CaFeAsO (#1)
functional: ML-r2SCAN
phonon free energy F_ph(100 K): 40.5 meV atom⁻¹

La2Pt4Mg3Sn (#115)
functional: ML-r2SCAN
reflectance at 550 nm: 51.0 %

KPrO2 (#14)
functional: ML-r2SCAN
phonon free energy F_ph(100 K): 40.4 meV atom⁻¹

KMgSn2H3ClF3 (#62), H interstitial
functional: ML-r²SCAN with HSE06 band edges
remark: further charges may be stable
donor level (0/+) below E_c: 1.75 eV

HfMo4N5 (#87)
functional: ML-r2SCAN
C44: 124.9 GPa

Gd3AsO3 (#12)
functional: ML-r2SCAN
magnetic moment per atom: 0.000 μB/atom

SmCdBi2 (#139)
functional: ML-r²SCAN+rVV10
absorptive part of the interband relative permittivity at 0.75 eV: 27.3

Sn18As3PdSe8S9 (R-3m)
functional: ML-r²SCAN+rVV10
absorptive part of the interband relative permittivity at 1.25 eV: 12.4